According to ML-r²SCAN+rVV10, Ag(111) on BeO(11−20) (wurtzite structure) (remark: this method failed a lab check) has a work of interfacial separation per unit area of 0.5 J/m2.

At the ML-r²SCAN+rVV10 level, Nb(110) on Nb-ended NbB2(0001) (aluminium diboride structure) (remark: this method failed a lab check) shows a work of interfacial separation per unit area of 5.2 J/m2.